# Predictions of a model fitted to DFT for real and hypothetical materials (not first-principles results)

When Mg-doped hcp-Co at 400 K is calculated with ML-r²SCAN, the GB segregation free energy is -0.5 eV.
When mercury in nickel at 650 K is calculated with ML-r²SCAN, the GB segregation free energy is -0.8 eV.
We ran ML-r²SCAN on aluminum in molybdenum at 600 K and found that its GB segregation free energy is -0.2 eV.
We ran ML-r²SCAN on I-doped hcp-Co at 650 K and found that its GB segregation free energy is -1.1 eV.
We ran ML-r²SCAN on indium in nickel at 750 K and found that its GB segregation free energy is -0.7 eV.
We ran ML-r²SCAN on barium in cobalt at 550 K and found that its GB segregation free energy is -2.2 eV.
When hydrogen in tantalum at 850 K is calculated with ML-r²SCAN, the GB segregation free energy is -0.6 eV.
When platinum in rhodium at 800 K is calculated with ML-r²SCAN, the GB segregation free energy is -0.2 eV.
When I in W at 550 K is calculated with ML-r²SCAN, the GB segregation free energy is -2.4 eV.
When B in Al at 500 K is calculated with ML-r²SCAN, the GB segregation free energy is -0.8 eV.
When beryllium in copper at 650 K is calculated with ML-r²SCAN, the GB segregation free energy is -0.4 eV.
When Mo in Pd at 450 K is calculated with ML-r²SCAN, the GB segregation free energy is -0.2 eV.
We ran ML-r²SCAN on selenium in iridium at 400 K and found that its GB segregation free energy is -1.5 eV.
We ran ML-r²SCAN on lanthanum in cobalt at 550 K and found that its GB segregation free energy is -2.0 eV.
When gold in aluminum at 900 K is calculated with ML-r²SCAN, the GB segregation free energy is -0.4 eV.
We ran ML-r²SCAN on H in Cu at 750 K and found that its GB segregation free energy is -0.2 eV.